Estimated by a model fitted to DFT

1. SiC in F-43m, W migration by the interstitial mechanism, 3C, charge 0: ML-predicted DFT-HSE06 migration barrier 2.31 eV